Estimates from a network trained on simulations for materials that may not exist (not calculations):

Formula & Theory & Remark & Work of separation W_sep without relaxation [J m-2] \\
\hline
Ba3Ag on amorphous Al2O3 & ML-r²SCAN & a learned potential made the glass & 2.28 \\
MgW/amorphous HfO2 & ML-r²SCAN & a learned potential made the glass & 2.02 \\